compound  method  remark  n-SBH [eV]
TaN(100)–single-layer arsenene interface  ML-r²SCAN+rVV10 with HSE06 band edges  this method failed a lab check  0.6
Sb(01-12)–single-layer WSSe (S side down) interface  ML-r²SCAN+rVV10 with HSE06 band edges  this method failed a lab check  0.4
Au(100)–single-layer PbI2 interface  ML-r²SCAN+rVV10 with HSE06 band edges  this method failed a lab check  0.2
Rh(110)–single-layer BiOCl interface  ML-r²SCAN+rVV10 with HSE06 band edges  this method failed a lab check  -0.2
Td-MoTe2–single-layer PtTe2 interface  ML-r²SCAN+rVV10 with HSE06 band edges  this method failed a lab check  0.8
TaS2–single-layer h-BN interface  ML-r²SCAN+rVV10 with HSE06 band edges  this method failed a lab check  4.0
VN(100)–single-layer PtTe2 interface  ML-r²SCAN+rVV10 with HSE06 band edges  this method failed a lab check  0.5
Bi(0001)–single-layer α-In2Se3 (octahedral In down) interface  ML-r²SCAN+rVV10 with HSE06 band edges  this method failed a lab check  -0.4
Zn(0001)–single-layer PbI2 interface  ML-r²SCAN+rVV10 with HSE06 band edges  this method failed a lab check  0.0
NbSe2–single-layer TiS3 interface  ML-r²SCAN+rVV10 with HSE06 band edges  this method failed a lab check  0.8
Td-MoTe2–single-layer MoSi2N4 interface  ML-r²SCAN+rVV10 with HSE06 band edges  this method failed a lab check  1.0
NiAl(110)–single-layer TiS3 interface  ML-r²SCAN+rVV10 with HSE06 band edges  this method failed a lab check  0.1
Pt(100)–single-layer BiOBr interface  ML-r²SCAN+rVV10 with HSE06 band edges  this method failed a lab check  -0.2
monolayer WSi2N4 on TiSe2  ML-r²SCAN+rVV10 with HSE06 band edges  this method failed a lab check  2.3
monolayer PdS2 on ZrN(100)  ML-r²SCAN+rVV10 with HSE06 band edges  this method failed a lab check  0.9
monolayer phosphorene on 1T-TaSe2  ML-r²SCAN+rVV10 with HSE06 band edges  this method failed a lab check  1.1
Au(111)–single-layer MoTe2 interface  ML-r²SCAN+rVV10 with HSE06 band edges  this method failed a lab check  0.6
monolayer MoS2 on RuAl(110)  ML-r²SCAN+rVV10 with HSE06 band edges  this method failed a lab check  0.8
Bi(0001)–single-layer α-In2Se3 (tetrahedral In down) interface  ML-r²SCAN+rVV10 with HSE06 band edges  this method failed a lab check  0.3
monolayer MoSSe (S side down) on Ta2Se  ML-r²SCAN+rVV10 with HSE06 band edges  this method failed a lab check  0.1
Cr(100)–single-layer PtS2 interface  ML-r²SCAN+rVV10 with HSE06 band edges  this method failed a lab check  1.9
TaC(100)–single-layer BiOBr interface  ML-r²SCAN+rVV10 with HSE06 band edges  this method failed a lab check  -0.6
Ta(111)–single-layer GaSe interface  ML-r²SCAN+rVV10 with HSE06 band edges  this method failed a lab check  1.8
Ni(111)–single-layer GeS interface  ML-r²SCAN+rVV10 with HSE06 band edges  this method failed a lab check  0.9